Neural-network predictions for materials that may not exist (not first-principles results).

compound & space group & theory & intrinsic resistivity at 300 K [μΩ·cm] \\
\hline
Zn3AsN & No. 63 & ML-r2SCAN & 64 \\
ordered NiGe0.5Si0.5 & No. 26 & ML-r2SCAN & 10 \\
MnFeZnN & R3m & ML-r2SCAN & 61 \\
Zn7Au & Im-3m & ML-PBEsol & 7 \\